{"formula": "trigonal Ge2Mg3", "sg": "P-3m1, trigonal", "case": "Mg hopping between interstitial positions, path: the easiest", "xc": "ML-r²SCAN on a learned potential's paths", "diffusion energy barrier [eV]": 0.35}
{"formula": "orthorhombic ZrNiO3", "sg": "Amm2, orthorhombic", "case": "migration of the O vacancy, ion charge: -2, path: the easiest", "xc": "ML-HSE06 on a learned potential's paths", "diffusion energy barrier [eV]": 0.67}